Estimated by a model fitted to DFT

formula & space group & case & theory & remark & result \\
\hline
GaN & P63mc & Cr_int with charge +2, wurtzite & estimated r2SCAN & - & migration energy 1.52 eV \\
ZnS & F-43m & vacancy-mediated scandium diffusion, zinc-blende, on Zn's site, paired with a vacancy of Zn, charge -1 & ML-predicted HSE06 & - & migration enthalpy 1.41 eV \\
litharge-type SnO & - & first-neighbour pair formed by the F_O substitutional defect and Ba occupying one Sn site & ML-HSE06 & - & equilibrium binding energy at mid-gap 0.24 eV \\
HfO2 & Pca21 & single Ta atom replacing Hf immediately neighbouring Br at a site normally held by O & ML-estimated HSE06 & shallow levels aren't counted & thermodynamic charge transition level (-5/-6) from the valence band 5.93 eV \\
wurtzite AlN & - & substitutional Sn on the Al site adjacent to one Na atom in an interstitial position & surrogate HSE06 & - & defect-pair binding energy for Sn_Al(+1) + Na_i(+1) → Sn_Al–Na_i(+2) -0.5 eV \\
HfSiO4 & I41/amd & +3 state of Br(i), zircon-type & ML-r2SCAN & - & activation energy for migration 0.89 eV \\
4H-SiC & - & beryllium interstitial beside substitutional oxygen on the carbon sublattice & ML-predicted HSE06 & - & association energy for O_C(+1) + Be_i(0) → O_C–Be_i(+1) 1.21 eV \\
bromellite (BeO) & - & nearest-neighbor pair of a Hf_Be substitution and Ge at a Be site & ML-estimated HSE06 & - & binding energy evaluated at mid-gap -0.23 eV \\
Al2O3 & R-3c & Ta migration by the vacancy mechanism, corundum, on Al's site, paired with a vacancy of Al, charge -3 & ML-predicted r2SCAN & - & migration barrier 2.72 eV \\
Ge & Fd-3m & Mn(i) [+1], diamond-cubic & estimated r2SCAN & - & energy barrier for diffusion (excluding formation) 0.34 eV \\
2H-MoS2 & P63/mmc & Re atom occupying a Mo site paired with substitutional Sr on the Mo sublattice & ML-predicted HSE06 & - & neutral-state association energy 1.4 eV \\
cubic diamond (C) & - & nearest-neighbor pair of an extra, interstitial hydrogen atom and fluorine substituting for carbon & ML-estimated HSE06 & - & binding energy of the +1 complex 4.07 eV \\
zinc-blende GaAs & - & diffusing C interstitials, q = -2 & estimated HSE06 & - & rate-limiting migration barrier 1.09 eV \\
monoclinic Ga2O3 & - & Ge_Ga-Ga_i pair & ML-HSE06 & shallow levels aren't counted & thermodynamic +4/+2 level above the valence band 3.11 eV \\
HfZrO4 & Pc & Li at a site normally held by Hf paired with Ca on the Hf sublattice at nearest-neighbour distance, an ordered alloy & estimated HSE06 & shallow levels aren't counted & charge transition level (-1/-2) below the conduction band minimum 4.07 eV \\
beta-Si3N4 & P63/m & nearest-neighbor pair of Ta in place of one Si atom and Mg substituting for Si & estimated HSE06 & shallow levels aren't counted & transition level above valence band (+1/0) 0.34 eV \\
InP & F-43m & P-site Te with an adjacent P vacancy in charge state +4, zinc-blende & estimated r2SCAN & - & migration enthalpy 2.15 eV \\
quartz-type GeO2 & - & Hf_Ge-K_i pair & surrogate HSE06 & - & binding energy associated with Hf_Ge(0) + K_i(+1) → Hf_Ge–K_i(+1) 0.25 eV \\
baddeleyite (ZrO2) & - & Cl_O-W_Zr complex & surrogate HSE06 & - & binding energy (positive if they attract) (Fermi level at mid-gap) -0.18 eV \\
InGaZnO4 & P2/m & Lu_Ga-Zn_Ga complex, an ordered alloy & surrogate HSE06 & shallow levels aren't counted & (0/-1) level measured from the valence band maximum 0.7 eV \\
2H-WS2 & P63/mmc & complex of B substituting for W and a Se_S substitution & ML-estimated HSE06 & - & binding energy (positive if they attract) (B_W(-3) + Se_S(0) → B_W–Se_S(-3)) 0.01 eV \\
TiO2 & - & F(O) diffusing via V(O) in the +3 charge state, rutile & estimated HSE06 & - & migration energy 1.07 eV \\
SiO2 & P3221 & vacancy-mediated Br diffusion, α-quartz, on O's site, paired with a vacancy of O, charge -1 & surrogate HSE06 & - & energy barrier for diffusion (excluding formation) 4.99 eV \\
bixbyite Y2O3 & - & nearest-neighbour pair of one As atom in place of a host O atom and a single Cl atom replacing O & ML-predicted HSE06 & - & binding energy (positive if they attract) (As_O(0) + Cl_O(+1) → As_O–Cl_O(+1)) 0.49 eV \\